* HfN–β-Ga2O3 (010) interface: ML-r²SCAN with HSE06 band edges (remark: this method failed a lab check) electron injection barrier 0.09 eV